Estimated by a model fitted to DFT

With ML-r²SCAN+rVV10, we obtain for cubic SrTiO3 (100) grown on scheelite CaWO4 (001) a work of separation of 0.65 J/m².

Calculations on Pmc21 InGaN2(100) [wurtzite (11-20)] on I-4 ZnIn2Se4(001) with ML-r²SCAN+rVV10 yield a work of separation of 1.48 J/m².

Calculations on tetragonal BaMoO4 (112) grown on CdSb-type ZnAs (100) with ML-r²SCAN+rVV10 yield a work of separation of 0.47 J/m².

With ML-r²SCAN+rVV10, we obtain for Fd-3m LiZn(111) on P63/mcm Ti5Si3(0001) a work of separation of 2.62 J/m².